Estimates for ideal, clean interfaces

[ML-predicted r2SCAN+rVV10] P-3m1 AgScSe2(10-10) on P63/mmc WSe2(0001): work of separation = 0.3 J/m²
[ML-predicted r2SCAN+rVV10] Sn(100) on Ru-ended RuSi(111) (caesium chloride structure) (remark: this method has passed no lab check, and failed one on pairs that react): work of separation = 2.6 J/m²
[ML-predicted r2SCAN+rVV10] P-3m1 Ge2As2Te5(0001) on I41/amd CaCrO4(101): work of separation = 0.3 J/m²
[ML-predicted r2SCAN+rVV10] I41/amd TbVO4(100) on R-3m Sr2NI(0001): work of separation = 0.2 J/m²